amorphous Mo53Al21Ti20Si6 oxide
functional: ML-r2SCAN+rVV10
remark: a learned potential made the glass
E: 58 GPa

Co(0001) on SrO(001) (rock salt structure)
functional: ML-r2SCAN+rVV10 with HSE06 band edges
E_c − E_F at the interface: 2.28 eV